Properties predicted by machine learning

Crystal, Space group, Functional, net magnetic moment μ [μ_B/atom]
Fe(NH3)2AsO4, Pnma, ML-r²SCAN+U, 0.00